Estimates for ideal, clean interfaces

Task: estimate the ML-r2SCAN+rVV10 result for a film of cubic TmAu(100) on orthorhombic Ti₂Se(100).
Answer: work per unit area to separate the interface into two free surfaces 3.01 J m-2

Q: What does ML-r2SCAN+rVV10 give for a film of hexagonal LaCu₂(10-10) on orthorhombic ScAlN₂(110) [wurtzite (10-10)] (remark: this method failed a lab check: work of separation)?
A: The work per unit area to separate the interface into two free surfaces is 1.9 J m-2.

Q: What does ML-r2SCAN+rVV10 give for a film of cubic thorium(100) on orthorhombic Zr₂Se(010)?
A: The work per unit area to separate the interface into two free surfaces is 2.36 J m-2.

Task: estimate the ML-r2SCAN+rVV10 result for a film of orthorhombic Cu₃Al(100) on orthorhombic AuSn₄(001).
Answer: work per unit area to separate the interface into two free surfaces 1.62 J m-2